A machine-learned model estimated all of the following values to approximate the stated functional; they are not calculations or measurements. Some random noise has been added.

Estimated interstitial trapping energy for a single Zn3V defect in diamond cubic Si (Fd-3m) with an extra platinum atom between lattice sites attached (remark: all defects neutral) (ML-HSE06 hybrid DFT): 3.0 eV.
Our ML-HSE06 hybrid DFT estimate of the association energy (neutral pair from neutral constituents, energy cost of separating the pair) for a cadmium–gold defect pair (Cd_Si–Au_Ge) in zinc-blende GeSi (long-range-ordered alloy) is 1.36 eV.
[ML-HSE06 hybrid DFT] The E_bind (neutral pair from neutral constituents, positive means attraction) for a C interstitial defect adjacent to a Bi-on-Ge substitution in zinc blende Si0.5Ge0.5 (chemically ordered alloy) is about 0.78 eV.
Modelling the S-Co pair (S_Ge–Co_i) in zinc-blende SiGe (alloy in an ordered configuration) with ML-HSE06 hybrid DFT, one finds that the binding energy of the complex (neutral pair from neutral constituents, positive = bound) is 1.3 eV.
Entry for the Te3BeV cluster in diamond-cubic germanium (Fd-3m): ML-HSE06 hybrid DFT full dissociation energy (cost of separating the cluster into a vacancy and individual dopants, all neutral) = 7.9 eV.
[ML-HSE06 hybrid DFT] The complex binding energy (neutral defects, positive if bound) for Bi on Ge's site next to Cd on Ge's site in zinc-blende SiGe (F-43m, an ordered alloy) is 1.1 eV.
